Calculated results with some random noise added

{"formula": "WSe2", "sg": "P63/mmc", "case": "Li migration by the interstitial mechanism, bulk 2H, charge +1", "xc": "approximate HSE06", "migration energy (within the (0 0 1) plane) [eV]": 0.73}
{"formula": "Si2N2O", "sg": "Cmc21", "case": "interstitial Zn atoms [+2], orthorhombic", "xc": "approximate r2SCAN", "hopping barrier for long-range diffusion (along [0 0 1]) [eV]": 0.72}
{"formula": "Al2O3", "case": "Si_Al-V_Al pair in charge state -2, corundum", "xc": "approximate r2SCAN", "long-range migration barrier (within the (0 0 1) plane) [eV]": 2.43}
{"formula": "GaP", "case": "Mn_i, q = 0, zinc-blende, unpaired electrons: 3", "xc": "approximate HSE06", "migration barrier (in all three dimensions) [eV]": 0.62}
{"formula": "bixbyite Sc2O3", "case": "interstitial Co [+3]", "xc": "approximate r2SCAN", "remark": "r2SCAN's barrier changed by -0.30 eV from the smaller supercell to the larger, so it may not be converged in the cell's size; At the highest saddle the closed shell isn't the lowest electronic state; If the spin changes on the way, to 2 unpaired electrons, the barrier in r2SCAN in the smaller cell could be as low as 2.16 eV; If the spin changes on the way, to 4 unpaired electrons, the barrier in r2SCAN could be as low as 2.07 eV; If the spin changes on the way, to 4 unpaired electrons, the barrier in HSE06 could be as low as 1.94 eV", "migration enthalpy (in all three dimensions) [eV]": 2.64}
{"formula": "zinc-blende BAs", "case": "-3 state of Fe(B) diffusing via V(B), unpaired electrons: 1", "xc": "approximate r2SCAN", "remark": "If the spin changes on the way, to 3 unpaired electrons, the barrier in r2SCAN could be as low as 2.51 eV; In HSE06 the form with 3 unpaired electrons is 0.38 eV lower, and its own barrier is 2.86 eV; In r2SCAN, in the smaller cell, this record's own spin lies at only 2.30 eV at the highest saddle of the path with 3 unpaired electrons", "migration enthalpy (in all three dimensions) [eV]": 2.97}
{"formula": "Si3N4", "case": "interstitial P atom carrying total charge -1, β-phase", "xc": "approximate r2SCAN", "rate-limiting migration barrier (along [0 0 1]) [eV]": 0.74}
{"formula": "Rh", "sg": "Fm-3m", "case": "vacancy-mediated Ta diffusion, fcc, on Rh's site, paired with a vacancy of Rh", "xc": "approximate r2SCAN", "hopping barrier for long-range diffusion (in all three dimensions) [eV]": 1.71}
{"formula": "Y3Al5O12", "sg": "Ia-3d", "case": "Zr(i)^+2, garnet", "xc": "approximate HSE06", "remark": "At the highest saddle the closed shell isn't the lowest electronic state; If the spin changes on the way, to 2 unpaired electrons, the barrier in r2SCAN could be as low as 1.94 eV; If the spin changes on the way, to 2 unpaired electrons, the barrier in HSE06 could be as low as 2.12 eV", "kinetic barrier to long-range diffusion (in all three dimensions) [eV]": 2.56}
{"formula": "diamond", "case": "+1 state of interstitially diffusing Cl", "xc": "approximate r2SCAN", "migration barrier (in all three dimensions) [eV]": 0.62}
{"formula": "SnO2", "sg": "P42/mnm", "case": "interstitial Ta atoms in charge state +3, rutile", "xc": "approximate HSE06", "remark": "At the lowest form or the saddle a carrier is only weakly bound, and spreads over much of the supercell", "kinetic barrier to long-range diffusion (within the (0 0 1) plane) [eV]": 2.02}
{"formula": "YF3", "case": "0 state of Co interstitial, orthorhombic, unpaired electrons: 1", "xc": "approximate r2SCAN", "migration enthalpy (along [0 1 0]) [eV]": 0.19}
{"formula": "GeO2", "sg": "P42/mnm", "case": "-5 state of the Ga_Ge-V_Ge pair, rutile", "xc": "approximate r2SCAN", "remark": "The guest and the vacancy have formal charges of one sign, so they may repel, and be kept together only by the definition", "hopping barrier for long-range diffusion (along [1 -1 0]) [eV]": 2.29}
{"formula": "HfO2", "sg": "Pca21", "case": "Sn migration by the vacancy mechanism, polar orthorhombic, on Hf's site, paired with a vacancy of Hf, charge -4", "xc": "approximate r2SCAN", "remark": "The r2SCAN search in the smaller supercell gave a path whose top lies 0.5 eV above this path's highest saddle in that same cell; The r2SCAN search in 96 sites also met a path whose top is at only about 2.2 eV", "migration energy (along [0 0 1]) [eV]": 2.29}
{"formula": "wurtzite GaN", "case": "interstitially diffusing Ag [+1]", "xc": "approximate r2SCAN", "energy barrier for diffusion (excluding formation) (within the (0 0 1) plane) [eV]": 0.08}
{"formula": "La2O3", "case": "As on interstitial sites in the +3 charge state, hexagonal", "xc": "approximate r2SCAN", "remark": "The lowest form's or the saddle's largest moves, in the smaller cell and then in HSE06, add up to over 0.8 Å, so HSE06's value is less sure", "migration barrier (within the (0 0 1) plane) [eV]": 2.01}
{"formula": "rhombohedral LiTaO3", "case": "F atom at an interstitial site in the -1 charge state", "xc": "approximate HSE06", "rate-limiting migration barrier (in all three dimensions) [eV]": 0.58}
{"formula": "zinc-blende GaAs", "case": "Cl in interstitial configuration [-1]", "xc": "approximate HSE06", "activation energy for migration (in all three dimensions) [eV]": 0.7}
{"formula": "InP", "sg": "F-43m", "case": "Pd_int in charge state 0, zinc-blende", "xc": "approximate HSE06", "migration barrier (in all three dimensions) [eV]": 0.39}
{"formula": "ZrO2", "sg": "P21/c", "case": "interstitial Cl atom in charge state -1, monoclinic", "xc": "approximate HSE06", "remark": "The r2SCAN search in 240 sites also met a path whose top is at only about 1.1 eV", "migration enthalpy (within the (1 0 0) plane) [eV]": 1.9}
{"formula": "In0.5Ga0.5As, with In and Ga in alternate (001) planes (the real alloy is mostly random)", "case": "diffusing Cl interstitials in the -1 charge state", "xc": "approximate r2SCAN", "remark": "The lowest form's or the saddle's largest moves, in the smaller cell and then in HSE06, add up to over 0.8 Å, so HSE06's value is less sure", "migration enthalpy (within the (0 0 1) plane) [eV]": 0.78}
{"formula": "MgO", "sg": "Fm-3m", "case": "substitutional In on the Mg sublattice diffusing with a Mg vacancy in the -1 charge state, rock-salt", "xc": "approximate r2SCAN", "migration barrier (in all three dimensions) [eV]": 2.38}
{"formula": "zinc-blende ZnSe", "case": "W interstitial in the +3 charge state, unpaired electrons: 3", "xc": "approximate HSE06", "migration energy (in all three dimensions) [eV]": 1.39}
{"formula": "CoSi2", "sg": "Fm-3m", "case": "vacancy-mediated Ag diffusion, fluorite-type, on Co's site, paired with a vacancy of Co", "xc": "approximate r2SCAN", "long-range migration barrier (in all three dimensions) [eV]": 2.4}